# A fitted model's guesses for real and hypothetical materials

Crystal	Symmetry	Theory	Formation energy [eV/atom]
InSc₆Nd₁₇O₃₆	P1	ML-r²SCANh	-3.7
BaPtMnSe3	P21/m	ML-r2SCAN	-1.2
Zn2InLaO5	R3m	ML-r²SCANh	-2.2
CuLa₃O₅	P2₁/c	ML-r²SCAN+U+rVV10	-3.2